* Ba2Sc2Se5 in Cmcm, Nb on Ba's site: ML-DD-RSH-CAM (remark: further charges may be stable) ε(0/+) − Ev 1.29 eV
* SrScTiAlN4 in P-1: ML-r2SCAN effective mass (holes) 1.62 m_0
* Ca2Ag3Si in Cm: ML-r2SCAN bulk modulus 60 GPa
* Cd0.0625Mg0.9375S0.5625Se0.125Te0.3125/Al0.5625Ga0.4375As0.25Sb0.75 interface, strained to InAs (001): ML-HSE06 + spin-orbit coupling (remark: this method failed a lab check) band offset CBM(Al0.5625Ga0.4375As0.25Sb0.75) − CBM(Cd0.0625Mg0.9375S0.5625Se0.125Te0.3125) 0.05 eV
* magnesium aluminum titanium nitride (MgAl2TiN4) in Pmn21, point defect V_{N}^0, N-rich regime: ML-r2SCAN E_form 5.02 eV
* Pd3Ir in Cmmm: ML-r2SCAN plasma frequency 6.60 eV
* terbium chromium silicide (TbCrSi) in P4/mmm: ML-r2SCAN (remark: 4f levels left out) predicted bandgap 0.00 eV
* barium tin sulfide (BaSnS3) in Pnma, point defect Ba_{Sn}, at the allowed chemical potentials that minimize its formation energy: ML-r2SCAN+rVV10 with HSE06 band edges (remark: further charges may be stable) defect formation energy at mid-gap 3.02 eV
* ZrNbTc in I4mm: ML-r2SCAN plasma energy ħω_p (r2SCAN) 5.21 eV
* PrSb2Ir2 in I4/mmm, (001) facet: ML-r2SCAN E_surf 0.69 J/m2
* barium lanthanum bismuth oxide (Ba3LaBiO6) in R-3c, absolute temperature 300 K: ML-r2SCAN phonon thermal conductivity of the isotopically pure crystal 1.79 W m-1 K-1
* Mg3Y2GeS4 in C2/m, (201) facet: ML-r2SCAN E_surf 0.61 J/m2
* Cs2ZnBr4F2 in I-4m2: ML-r2SCAN+U+rVV10 conduction-band effective mass 0.97 m_0
* BeTe(110) [F-43m]/AgScSe2(10-10) [P-3m1] heterostructure: ML-r2SCAN+rVV10 with HSE06 band edges band offset VBM(BeTe) − VBM(AgScSe2) -0.07 eV
* SrBrF3 in P-6m2: ML-PBE0 ε∞ 2.54
* W5Si3 on a Si(111) substrate, with interfacial Ga: ML-r2SCAN with HSE06 band edges (remark: this method failed a lab check) Schottky barrier to the conduction band 0.59 eV
* a-Sb11Ge3Se62S24: ML-r2SCAN+D3 (remark: a learned potential made the glass) E_form 0.02 eV/atom
* Ir3ZnB2 in Pmma: ML-r2SCAN bulk modulus 275 GPa
* K5Mg2H21Ir4 in R-3c: ML-r2SCAN effective mass (holes) 23.0 m_0
* Ac3La3Al10Sn2O28 in P-1: ML-HSE06 ε∞ 3.41
* CaNbF6 in P-1, (-111) surface, from the bulk band edges: ML-r2SCAN+U VBM depth below vacuum 4.92 eV
* body-centered cubic Ti, W as a dilute alloying solute: ML-r2SCAN impurity solution energy relative to its pure element 0.53 eV
* In(101) contact to MoS2 monolayer: ML-r2SCAN+rVV10 energy per unit area to separate the interface into unrelaxed slabs 0.46 J/m2
* GdB6 on an AlGaN2(000-1) substrate: ML-r2SCAN specific interfacial energy 1.19 J/m2
* GaAs0.5625P0.4375/Al0.6875Ga0.3125As0.875P0.125 interface, strained to In0.5Ga0.5P (001): ML-HSE06 + spin-orbit coupling (remark: this method failed a lab check) band offset CBM(Al0.6875Ga0.3125As0.875P0.125) − CBM(GaAs0.5625P0.4375) -0.03 eV
* PtAl2 on a GaP(100) substrate: ML-r2SCAN specific interfacial energy 1.06 J/m2
* La3W2NiCu3 intermetallic in P4mm: ML-r2SCAN formation energy from the elements 0.02 eV/atom
* YIn3O6 in P6/mmm, (10-10) surface, from the bulk band edges: ML-r2SCAN VBM depth below vacuum 6.14 eV
* dysprosium bromide (DyBr3) in Cmcm, (021) facet, from the bulk band edges: ML-HSE06 (remark: 4f levels left out) VBM depth below vacuum 7.67 eV
* Co49Fe40B11 metallic glass: ML-r2SCAN (remark: a learned potential made the glass; the modulus is about 15% above a fully relaxed glass's) Young's modulus 163 GPa
* a-Ge26Si15Te59: ML-r2SCAN with HSE06's shift (remark: a learned potential made the glass; this method failed a lab check) predicted Eg (Tauc) 0.68 eV
* BaAu2O4(110) [I41/a] covered by V2AlC(0001) [P63/mmc]: ML-r2SCAN+rVV10 with HSE06 band edges (remark: this method failed a lab check) Schottky barrier to the conduction band 1.27 eV